Estimates from a network trained on simulations for possibly hypothetical materials:

1. Na₃Ni₃ReO₈ [#166]: ML-r2SCAN+U shifted to the HSE06 gap optical birefringence (λ → ∞) 0.189
2. Sr₂Pd₆AlP [#166]: ML-r2SCAN resistivity × MFP, worst axis 409 ×10⁻¹⁶ Ω m²
3. CrRhAs4 [P2/m]: ML-r2SCAN mean atomic volume 17.4 Å^3/atom
4. W₆FePd₅ [#71]: ML-r2SCAN ρ_calc 15.9 g cm⁻³
5. PtSrO3 [P63cm], at 300 K: ML-r2SCAN median free path of the heat carriers 32.8 nm
6. Hf₁₂ZnGa₂Pd₃ [#147]: ML-r2SCAN unscreened Drude plasma frequency ħω_p 2.36 eV
7. barium holmium tantalate (Ba₂HoTaO₆) [#14]: ML-r2SCAN (remark: 4f levels left out) estimated Eg^dir (with SOC) 4.08 eV
8. Mg₃TiO₅ [#4]: ML-r2SCAN C11 295 GPa
9. B₃Mo₂WS₁₂ [#4]: ML-r2SCAN+rVV10 phonon free energy at 600 K -58 meV per atom
10. Ga₅FeCo₅Pt₃ [#147]: ML-r2SCAN reflectance at a wavelength of 633 nm 58.0 %
11. tetragonal lanthanum oxyfluoride (100) deposited on trigonal germanium dioxide (101̄1): ML-r2SCAN+rVV10 minimum interfacial distance 1.74 Å
12. NbAg5Pd4Rh2 [Amm2]: ML-r2SCAN ρ0λ along the best axis 14.0 ×10⁻¹⁶ Ω m²